However they are worded, all statements below give machine-learned estimates of the named method's results, not calculations or measurements. Some random noise has been added.

Modelling a single GaInV defect in diamond cubic Si (Fd-3m) (remark: all defects neutral) with ML-hybrid DFT (HSE06), one finds that the total vacancy-dopant binding energy is 3.1 eV.
Question: For Bi on Ge's site next to interstitial O in zinc-blende SiGe (F-43m, an ordered alloy), what is the binding energy E_b (positive means attraction) for neutral defects in ML-hybrid DFT (HSE06)? Answer: about 0.34 eV.
The ML-hybrid DFT (HSE06) prediction for the E_b (neutral pair from neutral constituents, positive if bound) of a nearest-neighbor Niᵢ–Ge_Si pair in diamond cubic silicon is 0.2 eV.
At the ML-hybrid DFT (HSE06) level, the binding energy E_b for neutral pair from neutral constituents (energy cost of separating the pair) for the complex formed by a silicon vacancy and the vanadium interstitial in zinc-blende Si0.5Ge0.5 (ordered alloy) is 2.86 eV.
Going by ML-hybrid DFT (HSE06), the E$_b$ (positive means attraction) for neutral defects for interstitial Ag next to interstitial Al in diamond-cubic Ge (Fd-3m) should be 0.60 eV.
The binding energy (neutral defects, positive = bound) that ML-hybrid DFT (HSE06) assigns to the (S_Si–Ti_i) defect complex in diamond cubic Si is 0.97 eV.
The entry for the Mg3V cluster in silicon (Si) after capturing the C_i defect (remark: all defects neutral) records the ML-hybrid DFT (HSE06) incremental interstitial binding energy as 2.28 eV.
The predicted binding energy (positive if they attract) (between neutral defects) for a defect pair of an interstitial nitrogen atom and a substitutional copper dopant in diamond cubic elemental silicon (Fd3̄m, No. 227), using ML-hybrid DFT (HSE06), is 1.2 eV.
For the complex formed by a Hf dopant on a Ge site and a vanadium dopant on a Si site in zinc blende Si0.5Ge0.5 (long-range-ordered alloy), the E_b (neutral defects, energy released on pairing) expected from ML-hybrid DFT (HSE06) is 2.0 eV.
The ML-hybrid DFT (HSE06) prediction for the E_b for neutral defects (energy cost of separating the pair) of a nearest-neighbor V_Si–Sr_Si pair in zinc-blende SiGe (No. 216, atomically ordered alloy) is 2.98 eV.
Our ML-hybrid DFT (HSE06) estimate of the binding energy (positive if they attract) (between neutral defects) for a Cu–Cr defect pair (Cu<sub>Ge</sub>–Cr<sub>i</sub>) in germanium is 1.79 eV.
When a complex of a substitutional tellurium atom and the zinc interstitial in α-Ge is treated with ML-hybrid DFT (HSE06), the E_bind (energy cost of separating the pair) for neutral defects is about 0.5 eV.
For the binding energy (positive if they attract) (between neutral defects) for the (La_Ge–S_Ge) defect complex in zinc-blende SiGe (ordered mixed crystal), the ML-hybrid DFT (HSE06) value is 1.5 eV.
Applied to a dopant-vacancy complex of composition SB3V in diamond cubic Si (Fd-3m) (remark: all defects neutral), ML-hybrid DFT (HSE06) gives the total binding energy as 5.2 eV.
In the case of a vacancy with four C on neighbouring lattice sites in diamond cubic silicon, the cluster binding energy (isolated neutral vacancy and dopants minus the neutral cluster) from ML-hybrid DFT (HSE06) is about 2.23 eV.
If you need the capture energy (drop in energy on adding one neutral interstitial to the neutral cluster) for a vacancy with four Si on neighbouring lattice sites in α-Ge after capturing a single Hf interstitial, ML-hybrid DFT (HSE06) gives 3.92 eV.
Entry for a nearest-neighbor Sn_Si–Sn_Si pair in zinc-blende SiGe (F-43m, ordered mixed crystal): ML-hybrid DFT (HSE06) association energy (neutral defects, positive if bound) = about 0.30 eV.
The short answer is that the ML-hybrid DFT (HSE06) binding energy (positive if they attract) (between neutral defects) for a complex of an interstitial Cr atom and an interstitial Cu atom (Cr_i–Cu_i) in Ge is 0.8 eV.
